Output of a DFT surrogate (not simulated directly):

amorphous In75Ga25 oxide by ML-r2SCAN+rVV10 (remark: a learned potential made the glass) → energy of formation -1.83 eV atom⁻¹
non-crystalline Te0.57Ge0.3As0.13 by ML-r2SCAN+rVV10 (remark: a learned potential made the glass) → energy of formation 0.08 eV atom⁻¹
a-Fe0.57B0.37Hf0.06 by ML-r²SCAN (remark: a learned potential made the glass) → energy of formation -0.08 eV atom⁻¹
amorphous Ge18Sb4Te69Se9 by ML-r2SCAN+rVV10 (remark: a learned potential made the glass) → energy of formation 0.05 eV atom⁻¹
amorphous Si44C31Al25 oxide by ML-r2SCAN+rVV10 (remark: a learned potential made the glass) → energy of formation -2.79 eV atom⁻¹
amorphous B69N31 at 3.317 g/cm³ by ML-r2SCAN+rVV10 (remark: a learned potential made the glass) → energy of formation -0.32 eV atom⁻¹
non-crystalline Hf0.63Zr0.32La0.05Ox by ML-r2SCAN+rVV10 (remark: a learned potential made the glass) → energy of formation -3.72 eV atom⁻¹
non-crystalline hafnium zirconium aluminum oxynitride (Hf0.8Zr0.13Al0.07O0.786N0.786) by ML-r2SCAN+rVV10 (remark: a learned potential made the glass) → energy of formation -2.66 eV atom⁻¹
non-crystalline Ti0.64Nb0.2Ga0.09Zr0.07Ox by ML-r2SCAN+rVV10 (remark: a learned potential made the glass) → energy of formation -3.13 eV atom⁻¹
amorphous Sn73In16C11 oxide by ML-r2SCAN+rVV10 (remark: a learned potential made the glass) → energy of formation -1.78 eV atom⁻¹
non-crystalline Ge0.51Te0.33Zn0.16 by ML-r2SCAN+rVV10 (remark: a learned potential made the glass) → energy of formation 0.00 eV atom⁻¹
non-crystalline TiGeSiOx (Ti:Ge:Si = 78:15:7) by ML-r2SCAN+rVV10 (remark: a learned potential made the glass) → energy of formation -3.02 eV atom⁻¹